Machine-learning estimates, not calculations

alpha-quartz SiO2 (P3221), single N interstitial next to one C atom in place of a host O atom
functional: ML-HSE06
remark: shallow levels aren't counted
transition level below conduction band (-1/-3): 0.97 eV

wurtzite GaN, nearest-neighbour configuration of the N_i defect and Ta substituting for Ga
functional: surrogate HSE06
remark: shallow levels aren't counted
distance of the +2/+1 level below the conduction band: 2.04 eV

InGaZnO4 (P2/m), nearest-neighbor pair of a Ga_Zn substitution and arsenic substituting for indium, an ordered alloy
functional: ML-HSE06
remark: shallow levels aren't counted
E_C − ε(+3/+1): 0.81 eV

BN (F-43m), Hf on B's site next to Mg on B's site
functional: estimated HSE06
remark: shallow levels aren't counted
charge transition level (+1/0) below the conduction band minimum: 5.34 eV

4H-SiC, interstitial Be beside B in place of one Si atom
functional: estimated HSE06
remark: shallow levels aren't counted
+1/-1 thermodynamic level below the CBM: 0.38 eV

tetragonal rutile SnO2, one C atom in place of a host O atom and a vacancy on the O sublattice on neighbouring sites
functional: ML-predicted HSE06
remark: shallow levels aren't counted
+8/+6 transition level relative to the CBM (downward): 2.5 eV

wurtzite AlN, one Sr atom in place of a host Al atom as a nearest neighbour of Nb at a site normally held by Al
functional: ML-predicted HSE06
remark: shallow levels aren't counted
CBM-referenced depth of ε(0/-1): 1.22 eV

diamond, K interstitial beside Al substituting for C
functional: surrogate HSE06
remark: shallow levels aren't counted
transition level below conduction band (+1/0): 4.82 eV

theta-Al2O3, Hf on Al's site next to Zn on Al's site
functional: surrogate HSE06
remark: shallow levels aren't counted
transition level below conduction band (+1/0): 6.12 eV

Si-I, interstitial Cr next to interstitial H
functional: ML-estimated HSE06
remark: shallow levels aren't counted
depth of the +1/0 level below the CBM: 0.9 eV

rhombohedral LaAlO3, Nb_Al-Cr_i pair
functional: estimated HSE06
remark: shallow levels aren't counted
depth of the +6/+5 level below the CBM: 4.99 eV

zinc-blende GaSb (F-43m), O occupying one Sb site paired with one K atom in place of a host Ga atom at nearest-neighbour distance
functional: ML-predicted HSE06
remark: shallow levels aren't counted
transition level below conduction band (0/-1): 0.65 eV

B1 MgO, Re on Mg's site next to Se on O's site
functional: ML-HSE06
remark: shallow levels aren't counted
0/-1 thermodynamic level below the CBM: 0.76 eV

β-Si3N4, Ga_Si substitution paired with a C interstitial
functional: ML-HSE06
remark: shallow levels aren't counted
ε(-1/-2) measured down from the conduction band edge: 1.53 eV

monoclinic HfO2, Nb_Hf-Cu_i pair
functional: ML-HSE06
remark: shallow levels aren't counted
CBM-referenced depth of ε(+2/+1): 2.26 eV

Ge-I, As_Ge-Li_i pair
functional: ML-predicted HSE06
remark: shallow levels aren't counted
E_C − ε(+2/0): 0.19 eV